Estimated by a model fitted to DFT

estimated r2SCAN+rVV10 run on CuZn(110) on LaGaO3(100) (orthorhombic perovskite structure) (remark: this method failed a lab check: a work of adhesion's change between two substrates) finished: interfacial cleavage energy = 1.11 J/m²
estimated r2SCAN+rVV10 run on TiAl3(101)/TiB(101) interface finished: work of separation (WoS) = 4.03 J/m²
estimated r2SCAN+rVV10 run on YCu5(11-21)/MnTe(10-12) interface (remark: this method failed a lab check: work of separation) finished: work of separation (WoS) = 1.67 J/m²
estimated r2SCAN+rVV10 run on scheelite-structured LiYF4(101) covered by Ag(001) (remark: this method failed a lab check: a work of adhesion's change between two substrates) finished: interfacial cleavage energy = 0.4 J/m²
estimated r2SCAN+rVV10 run on YGe3(001)/YbSi2(11-20) interface finished: work of separation (WoS) = 1.59 J/m²
estimated r2SCAN+rVV10 run on P6/mmm SrAg5(10-10) on P63/mmc Sm(0001) finished: work of separation (WoS) = 2.05 J/m²
estimated r2SCAN+rVV10 run on Er(10-10)/ErMg(100) interface finished: work of separation (WoS) = 2.23 J/m²
estimated r2SCAN+rVV10 run on TaN(11-20) [P-62m]/Ca2Ge(100) interface (remark: this method failed a lab check: work of separation) finished: work of separation (WoS) = 1.56 J/m²
estimated r2SCAN+rVV10 run on R-3 ZnPtF6(01-12) on Fm-3m HfO2(110) finished: work of separation (WoS) = 0.9 J/m²
estimated r2SCAN+rVV10 run on P-3m1 MgBr2(0001) on R-3m NaYS2(0001) finished: work of separation (WoS) = 0.26 J/m²
estimated r2SCAN+rVV10 run on RuO2(100)/BaTe3(100) interface (remark: this method failed a lab check: work of separation) finished: work of separation (WoS) = 1.02 J/m²
estimated r2SCAN+rVV10 run on Pm-3m CoAl(110) on Pnma ZrPtGe(001) finished: work of separation (WoS) = 3.47 J/m²
estimated r2SCAN+rVV10 run on V3S(100)/NaF(100) interface (remark: this method failed a lab check: work of separation) finished: work of separation (WoS) = 0.92 J/m²
estimated r2SCAN+rVV10 run on Ir3Ge7(110)/AuBr(001) interface (remark: this method failed a lab check: work of separation) finished: work of separation (WoS) = 0.58 J/m²
estimated r2SCAN+rVV10 run on Cu15Si4(100)/SrS(100) interface (remark: this method failed a lab check: work of separation) finished: work of separation (WoS) = 0.95 J/m²
estimated r2SCAN+rVV10 run on PdGa(111)/Pt(111) interface finished: work of separation (WoS) = 3.42 J/m²
estimated r2SCAN+rVV10 run on β-NaFeO2-structured LiGaO2(100) covered by Cu3Au(111) (remark: this method failed a lab check: a work of adhesion's change between two substrates) finished: interfacial cleavage energy = 1.55 J/m²
estimated r2SCAN+rVV10 run on P42/mnm MoO2(101) on C2/m AlNbO4(20-1) (remark: this method failed a lab check: work of separation) finished: work of separation (WoS) = 1.12 J/m²
estimated r2SCAN+rVV10 run on Cmcm CaSO4(100) on P42/nmc HfO2(101) finished: work of separation (WoS) = 1.1 J/m²
estimated r2SCAN+rVV10 run on Pm-3m LaZn(110) on Cmc21 Rb2S3(010) (remark: this method failed a lab check: work of separation) finished: work of separation (WoS) = 2.46 J/m²
estimated r2SCAN+rVV10 run on N-ended TaN(11−21) (ε-TaN type) covered by Ir(001) (remark: this method has passed no lab check, and failed one on pairs that react) finished: interfacial cleavage energy = 4.13 J/m²
estimated r2SCAN+rVV10 run on CaMg2As2(0001)/NaF(100) interface finished: work of separation (WoS) = 0.5 J/m²
estimated r2SCAN+rVV10 run on Co2Al9(001)/SnTe(100) interface (remark: this method failed a lab check: work of separation) finished: work of separation (WoS) = 1.38 J/m²
estimated r2SCAN+rVV10 run on Cs(100)/TiS2(0001) interface (remark: this method failed a lab check: work of separation) finished: work of separation (WoS) = 0.91 J/m²